Calculated results with some random noise added

approximate HSE06 predicts that Be on B's site next to C on N's site in cubic BN has a -1/-2 charge-state transition energy above the VBM of 3.26 eV.